# Neural-network predictions for possibly hypothetical materials (not first-principles results)

## Ba2MoO5 (space group Pnma)
ML-DFT-r2SCAN results
remark: without LO-TO splitting
highest Γ-point phonon frequency: 846 cm^-1